Crystal & Symmetry & Case & Functional & Remark & Result \\
\hline
monoclinic Ba$_2$N$_4$Sr$_2$Zr & P2$_1$/c & point defect Sr$_{i}$ & ML-r2SCAN with HSE06 band edges & further charges may be stable & transition level above valence band (+1/0) 2.04 eV \\
TlUO3 & Pm-3m & (110) surface & ML-r2SCAN+U & - & surface energy 0.85 J/m² \\
monoclinic Ag$_2$Al$_2$S$_3$Se & C2 & - & ML-r2SCAN+rVV10 & - & estimated band gap 2.30 eV \\
orthorhombic FeIrNiSbSn & Cmc2$_1$ & - & ML-r2SCAN+rVV10 & - & formation energy -0.12 eV per atom \\